Crystal & Functional & Remark & Estimated Tauc gap energy E$_{T}$ [eV] \\
\hline
amorphous indium-tungsten-tellurium-selenium (31 at.% In, 22 at.% W, 39 at.% Te and 8 at.% Se) & ML-r2SCAN with HSE06's shift & a learned potential made the glass; this method failed a lab check & 1.01 \\
a-Si$_{16.4}$Ge$_{8.7}$B$_{4.3}$P$_{4}$O$_{66.6}$ & ML-r2SCAN with HSE06's shift & a learned potential made the glass; this method failed a lab check & 5.96 \\
indium-gallium-titanium metallic glass (41 at.% In, 30 at.% Ga and 29 at.% Ti) & ML-r2SCAN with HSE06's shift & a learned potential made the glass; this method failed a lab check & 1.80 \\
a-B$_{41.2}$Hf$_{3.6}$O$_{27.6}$N$_{27.6}$ & ML-r2SCAN with HSE06's shift & a learned potential made the glass; this method failed a lab check & 4.55 \\
amorphous titanium-niobium-selenium (52 at.% Ti, 26 at.% Nb and 22 at.% Se) & ML-r2SCAN with HSE06's shift & a learned potential made the glass; this method failed a lab check & 2.86 \\
a-Ta$_{14.8}$Zr$_{11.1}$Ge$_{4.9}$O$_{69.1}$ & ML-r2SCAN with HSE06's shift & a learned potential made the glass; this method failed a lab check & 4.87 \\
amorphous Sb56Ge19Se25 & ML-r2SCAN with HSE06's shift & a learned potential made the glass; this method failed a lab check & 0.27 \\
amorphous Sb36Ge4S25Te35 & ML-r2SCAN with HSE06's shift & a learned potential made the glass; this method failed a lab check & 0.94 \\
a-La$_{25.9}$Si$_{6.4}$Hf$_{6}$Zn$_{4.3}$O$_{36.8}$N$_{20.7}$ & ML-r2SCAN with HSE06's shift & a learned potential made the glass; this method failed a lab check & 3.34 \\
a-Al$_{33.3}$Sr$_{5.4}$Si$_{2.5}$O$_{55.9}$N$_{2.9}$ & ML-r2SCAN with HSE06's shift & a learned potential made the glass; this method failed a lab check & 5.32 \\
a-Si$_{26.4}$Al$_{8.3}$O$_{65.3}$ & ML-r2SCAN with HSE06's shift & a learned potential made the glass; this method failed a lab check & 6.82 \\
amorphous magnesium-selenium (9 at.% Mg and 91 at.% Se) & ML-r2SCAN with HSE06's shift & a learned potential made the glass; this method failed a lab check & 1.48 \\
a-W$_{18}$Ti$_{9.3}$O$_{72.7}$ & ML-r2SCAN with HSE06's shift & a learned potential made the glass; this method failed a lab check & 4.03 \\
amorphous Si83Ga17 oxynitride with 82% N & ML-r2SCAN with HSE06's shift & a learned potential made the glass; this method failed a lab check & 4.29 \\
a-Si$_{23.1}$Mg$_{19.7}$O$_{39.4}$N$_{17.7}$ & ML-r2SCAN with HSE06's shift & a learned potential made the glass; this method failed a lab check & 5.06 \\
a-Ta$_{18.7}$Mg$_{12}$W$_{2.7}$O$_{66.7}$ & ML-r2SCAN with HSE06's shift & a learned potential made the glass; this method failed a lab check & 4.58 \\